Estimates, from a fitted model

For each compound: ML-estimated fundamental band gap [electronvolts]; ML-estimated shear modulus [GPa]
CsMgVO4 (cesium magnesium vanadium oxide) = 3.69 22.4
ZnSc0.46Al0.54O2 (zinc scandium aluminum oxide) = 3.86 64
CaFe2Bi2O7 (calcium iron bismuth oxide) = 2.06 44.6
KCuBr3 (potassium copper bromide) = 1.83 6.8
Nd2HfMgO6 (neodymium hafnium magnesium oxide) = 5.37 85
Ga0.2In0.8P (gallium indium phosphide) = 1.62 36.8
YBSeS2 = 2.59 18.0
As0.1P0.9 = 0.39 22.5
LiRhN14 (lithium rhodium nitride) = 3.33 11.0
Ir0.58Rh0.36Se1.85Sb0.15 = 0.60 40.8
K2Sr2Se3O12 = 4.72 19.6
Na2GePbS4 = 2.38 14.5
C4H19Cs19Zn0.56Hg6.44N4Se19 = 2.12 7.1
Cs5Ag2As3Se9 (space group Pnma) = 1.66 7.5
TlC3As2S10 = 2.64 8.0
ScRb0.02Tl0.98S2 (scandium rubidium thallium sulfide) = 1.51 30.1
SrReH9 (strontium rhenium hydride) (space group P63/mmc) = 3.72 18.4
Cu1.85Ni0.15O (copper nickel oxide) = 2.41 13.0
CdIn4As4Se0.2S0.8 = 0.60 25.0
ZnGa1.4Co0.6Se4 (zinc gallium cobalt selenide) = 2.02 24.7
Cu2Zn0.38Mg0.62SnS4 (space group I-4) = 1.51 26.7
KAlCo2O4 (potassium aluminum cobalt oxide) = 2.93 34.3
ZnIn4As4Se = 0.67 27.7
K6Sn2O7 (potassium tin oxide) = 3.47 17.8
Pt0.25Pd0.75S (platinum palladium sulfide) = 0.92 32.6
Ga1.95Cu0.05O3 = 4.60 79
LiGa0.5In0.5Te2 (lithium gallium indium telluride) = 1.82 12.2
BaLi2S2 = 3.79 31.1
Al0.4In0.6AsO4 = 4.22 44.3
TlCoS2 = 0.79 23.3
Li0.6Sn2As1.8Zn0.2 = 0.68 24.3
Sr3Nb4Cd3As6O31 = 3.32 37.7